Q: What does ML-revTPSS give for NiB4 in P21/c?
A: The predicted bandgap energy is 0.00 eV.